Neural-network predictions for materials that may not exist:

Formula, Space group, Theory, Young's modulus [GPa]
CdSnF4, P-1, ML-r²SCAN, 53
Ga3In3Al3YGe3, Pmma, ML-r²SCAN, 63
CaLaZnCu6Si2Ni, P4mm, ML-r²SCAN, 108
Ga2Mn7LaSi2B2C, R3, ML-r²SCAN, 182
calcium arsenide, Ia-3d, ML-r²SCAN, 49.6
Ca4Ni21Sb3Au15, R-3m, ML-r²SCAN, 125
CaTi2Si4Au, Cmcm, ML-r²SCAN, 175
GaSnCl3, R-3, ML-r2SCAN+rVV10, 11.6
erbium stannate, Fd-3m, ML-r²SCAN, 269
CaBa2Te3, P-3m1, ML-r2SCAN+rVV10, 51
Zr3Pb7O20, Cmmm, ML-r²SCAN, 173
Sc6AlSi2, Immm, ML-r²SCAN, 131
AlRuMnHf, F-43m, ML-r²SCAN, 163
Zn2Sc2Ge, Immm, ML-r²SCAN, 126
SnRu2Dy2, Immm, ML-r²SCAN, 97
K4Sn, R-3m, ML-r2SCAN+rVV10, 12.7